ML estimates for known or invented materials (not first-principles results).

[ML-r2SCAN meta-GGA] a-SiTaScON (27.4 at.% Si, 6.6 at.% Ta, 2.6 at.% Sc, 40 at.% O and 23.5 at.% N) (remark: a learned potential made the glass): estimated electronic band gap taking tail states into account = 2.5 eV
[ML-r²SCAN+rVV10 with HSE06 band edges] NiTe2/1L MoTe2 contact (remark: this method failed a lab check): φ_Bn = 0.7 eV